These calculated values have been blurred a little, so none is exact

When the C_O–Y_Hf pair in monoclinic HfO2 is calculated with approximate DFT-HSE06, the (+2/0) level relative to the valence band maximum is 3.08 eV.
We ran approximate DFT-HSE06 on interstitial H in cubic BAs (F-43m) and found that its (0/-1) level relative to the valence band maximum is 0.61 eV.
When the Mg_Hf–Sr_Hf pair in HfZrO4 (Pc) (chemically ordered alloy) is calculated with approximate DFT-HSE06 (remark: the host may rearrange around Mg_Hf–Sr_Hf(-2)), the (-2/-4) level relative to the valence band maximum is 1.6 eV.
When N on O's site next to interstitial H in anatase TiO2 (I41/amd) is calculated with approximate DFT-HSE06 (remark: the host may rearrange around N_O–H_i(+8); N_O–H_i(+8) may not be converged; N_O–H_i(+6) may not be converged), the (+8/+6) level relative to the valence band maximum is 1.94 eV.
When the Mg_Al–V_Al pair in θ-Al2O3 (C2/m) is calculated with approximate DFT-HSE06 (remark: Mg_Al–v_Al can rearrange into a lower defect), the (-1/-2) level relative to the valence band maximum is 1.38 eV.
We ran approximate DFT-HSE06 on the Si_C–V_C pair in 4H-SiC (remark: Si_C–v_C can rearrange into a lower defect) and found that its (+2/+1) level relative to the valence band maximum is 1.19 eV.
We ran approximate DFT-HSE06 on Mg on B's site next to interstitial H in h-BN (P63/mmc) and found that its (+1/0) level relative to the valence band maximum is 0.32 eV.
We ran approximate DFT-HSE06 on the P_S–V_S pair in 2H-MoS2 (remark: P_S–v_S(-2) has its parts in two layers; P_S–v_S(-3) has its parts in two layers) and found that its (-2/-3) level relative to the valence band maximum is 1.37 eV.
We ran approximate DFT-HSE06 on N on O's site next to Nb on Zr's site in monoclinic ZrO2 (P21/c) and found that its (+3/0) level relative to the valence band maximum is 1.28 eV.
When the Nb_Sn–V_O pair in rutile SnO2 (P42/mnm) is calculated with approximate DFT-HSE06, the (+3/+1) level relative to the valence band maximum is 2.38 eV.
We ran approximate DFT-HSE06 on S on N's site next to a vacancy of N in wurtzite GaN (P63mc) and found that its (+1/0) level relative to the valence band maximum is 1.91 eV.
When the F_Te–V_Cd pair in CdTe is calculated with approximate DFT-HSE06, the (+1/-1) level relative to the valence band maximum is -0.08 eV.
We ran approximate DFT-HSE06 on As on Si's site next to interstitial H in zinc-blende SiGe (F-43m) (an ordered alloy) (remark: As_Si–H_i(0) can rearrange into a lower defect; As_Si–H_i can rearrange into a lower defect) and found that its (+2/0) level relative to the valence band maximum is -0.27 eV.
We ran approximate DFT-HSE06 on the Si_La–O_i pair in hexagonal La2O3 (remark: the host may rearrange around Si_La–O_i(-3)) and found that its (-1/-3) level relative to the valence band maximum is 4.66 eV.
When the point defect V_Sb in GaSb is calculated with approximate DFT-HSE06 (remark: v_Sb(-1) can rearrange into a lower defect; v_Sb(-2) can rearrange into a lower defect; v_Sb can rearrange into a lower defect; at or just beyond a band edge in HSE06), the (-1/-2) level relative to the valence band maximum is 0.87 eV.
We ran approximate DFT-HSE06 on the Al_Si–C_N pair in beta-Si3N4 (P63/m) and found that its (-1/-2) level relative to the valence band maximum is 2.96 eV.
When B on C's site next to Sn on C's site in C (Fd-3m) is calculated with approximate DFT-HSE06, the (0/-1) level relative to the valence band maximum is 2.5 eV.
We ran approximate DFT-HSE06 on P on Si's site next to a vacancy of Hf in HfSiO4 (I41/amd) (remark: P_Si–v_Hf can rearrange into a lower defect) and found that its (-1/-3) level relative to the valence band maximum is 1.52 eV.